Machine-learning estimates, not calculations

Task: estimate the ML-HSE06 result for the Be interstitial immediately neighbouring a single Sn atom replacing Ga in alpha-GaN.
Answer: pair binding energy (Sn_Ga(+1) + Be_i(+2) + 2 e⁻ → Sn_Ga–Be_i(+1)) 0.06 eV

Q: What does estimated HSE06 give for a N atom at an interstitial site beside Te replacing a C atom in diamond?
A: The neutral binding energy is 2.64 eV.

Task: estimate the estimated HSE06 result for a Sn_In substitution beside a Ga_P substitution in zinc-blende InP (F-43m).
Answer: binding energy with the Fermi level at the conduction band's bottom 1 eV

Q: What does ML-HSE06 give for N on O's site next to interstitial K in monoclinic Ga2O3?
A: The reaction energy gain for N_O(0) + K_i(+1) → N_O–K_i(+1) is -0.01 eV.